# Output of a DFT surrogate for materials that may not exist (not calculations)

hexagonal GaS(0001)/cubic BaSnO3(100) interface | ML-r2SCAN+rVV10 with HSE06 band edges | barrier height for holes going from the film to the substrate: 0.42 eV
R-3c TeO3(01-12) on P63/mmc InSe(0001) | ML-r2SCAN+rVV10 with HSE06 band edges | barrier height for holes going from the film to the substrate: -2.84 eV